the (001) tetragonal Pd4Ag3Ga surface (space group I4/mmm, No. 139) was studied in ML-r2SCAN, where its workfunction equals 4.41 eV.